Machine-learning estimates for possibly hypothetical materials.

compound	symmetry	system	functional	remark	result
GaPdIn2	Amm2	-	ML-DFT (r2SCAN)	-	energy of the lowest-lying plasmon 12.4 eV
SnCu5La	P63/mmc	-	ML-DFT (r2SCAN)	-	B 104 GPa
amorphous Ta66B34	-	-	ML-DFT (r2SCAN)	a learned potential made the glass	⟨CN⟩ 11.6
Mg3Si4Ag6Se9S6	P1	-	ML-r2SCAN+rVV10 and r2SCAN	-	maximum squared thickness-shear coupling factor 4.4 %
CaTiN2	R-3m	at 300 K	ML-DFT (r2SCAN)	-	Wigner coherence term as a percentage of total κL 11.6
monoclinic Gd2SiO5	-	-	ML-DFT (r2SCAN)	-	magnetization M 0.000 μB/atom
Sr6TiNi5Ru3O23	Fm-3m	-	ML-r2SCAN+U	-	logarithmic volume derivative of the magnetic moment 0.42
SrCa3TlHClF15	P-1	-	ML-DFT (r2SCAN)	-	ionic contribution to the dielectric constant 6.4
ZnCuSr2	P4mm	-	ML-DFT (r2SCAN)	-	−Re(ε)/Im(ε) at a wavelength of 633 nm 1.34
Al2RaO4	P6322	-	ML-r2SCAN with spin–orbit coupling	-	magnitude of the conduction-band spin splitting 0.0 meV
Ga8Bi2O15	P21	-	ML-DFT (r2SCAN)	-	ν 0.288
PtNi8As2	Cm	-	ML-DFT (r2SCAN)	-	lowest plasma frequency ωp 2.39 eV
BiZnSr2Sb	Pmmn	-	ML-r2SCAN+rVV10 shifted to the HSE06 gap	-	RI at 589 nm 4.28
K3YBi2Se6	C2/m	-	ML-r2SCAN shifted to the HSE06 gap with spin–orbit coupling	-	ideal solar cell efficiency for a 0.5 μm thick absorber with direct absorption only 18.7 %
NiSc2Nb2	P4/mbm	-	ML-DFT (r2SCAN)	-	Im(ε) at 633 nm 23.9
YNdRu2	P4/mmm	-	ML-r2SCAN+rVV10	-	energy of cohesion 5.72 eV atom⁻¹
FeSr4SiP8	Pnma	-	ML-DFT (r2SCAN)	-	hole density-of-states effective mass 3.59 m_e
ReMgN3	C2/c	-	ML-r2SCAN with spin–orbit coupling	-	magnitude of the conduction-band spin splitting 0.0 meV
NiPt2Sn4	R-3m	-	ML-DFT (r2SCAN)	-	density of states at the Fermi level 0.353 per eV per atom
ordered SrS0.75Se0.25	P2/c	-	ML-r2SCAN+rVV10	-	estimated volume deformation potential of the band gap aV 2.17 eV
AlAg2ScY	Imm2	-	ML-DFT (r2SCAN)	-	ħω_p (intraband, unscreened) 3.81 eV
Sr3SbN	P63/mmc	-	ML-r2SCAN+rVV10	-	pressure derivative of the band gap -3 meV/GPa
NbAs3P4	P3m1	-	ML-DFT (r2SCAN)	-	reflectivity for light of wavelength 633 nm 42.5 %
Ga5Hf3N8	R-3m	-	ML-DFT (r2SCAN)	-	imaginary part of the dielectric constant due to interband transitions at 0.75 eV 2.84